Estimates, from a fitted model

Columns: ML-estimated bandgap [electron volts]; ML-estimated compression modulus [GPa]; ML-estimated Debye characteristic temperature [K]; ML-estimated elastic modulus [GPa]; ML-estimated volume per atom [Å³]
Y$_{0.5}$Gd$_{0.5}$O$_{0.7}$H$_{1.6}$ is 3.2 85 412 129 11.42
AgAl$_{0.05}$Ga$_{0.95}$O$_2$ is 2.6 164 371 129 12.22
K2Y0.4Gd3.6Ag4S9 is 2.3 53 238 65 23.3
Zn$_{0.94}$Ga$_{0.05}$P$_{0.06}$Se$_{0.95}$ is 2.4 64 278 75 22.6
Si$_{0.3}$Ge$_{0.7}$O$_2$ is 5.9 53 437 89 12.87
Pnma NbTiGdO$_6$ is 3.6 148 479 176 12.33
MgAs is 1.1 54 323 76 21.7
La4Si2Se3O7 is 3.1 101 341 122 17.11